Surrogate-model predictions for known or invented materials

Crystal; Symmetry; Method; vl [km/s]
CaLa2Zn3; P4/mmm; ML-DFT (r2SCAN); 3.76
YInSe3; R3m; ML-r2SCAN+rVV10; 3.42
Mg8SiSn7Te24; C2; ML-r2SCAN+rVV10; 2.84
CoPdRhPt; Pmmm; ML-DFT (r2SCAN); 5.02